Machine-learning estimates, not calculations

[ML-estimated HSE06] hafnon, HfSiO4, Cl-on-O substitution directly beside one Y atom in place of a host Si atom: energy lowering upon pairing, Cl_O(+1) + Y_Si(0) → Cl_O–Y_Si(+1) = 1.02 eV
[ML-HSE06] silicon, Ag_Si substitution next to interstitial iron: binding energy with pair and constituents neutral = 1.07 eV
[surrogate HSE06] θ-Al2O3 [C2/m], substitutional Si on the Al sublattice beside a Sb_Al substitution: defect-pair binding energy for Sb_Al(0) + Si_Al(+1) → Sb_Al–Si_Al(+1) = 0.26 eV
[ML-HSE06] litharge-type SnO, complex of F on the O site and substitutional Si on the O sublattice: energy lowering upon pairing, F_O(+1) + Si_O(+4) → F_O–Si_O(+5) = -0.39 eV
[ML-predicted HSE06] 4H-SiC, Ag_C-Y_C complex: pair binding energy at total charge -3 = 0.46 eV
[estimated HSE06] polar orthorhombic HfO2, As_Hf substitutional defect directly beside interstitial H: binding energy (positive if they attract) (As_Hf(-1) + H_i(-1) → As_Hf–H_i(-2)) = 0.78 eV
[surrogate HSE06] bixbyite In2O3 [Ia-3], molybdenum replacing an indium atom next to a silicon atom occupying an indium site: neutral-state association energy = -0.07 eV
[surrogate HSE06] tungstenite (WS2) [P63/mmc], P at a S site paired with a Te_S substitution: pair binding energy (P_S(-1) + Te_S(0) → P_S–Te_S(-1)) = 0 eV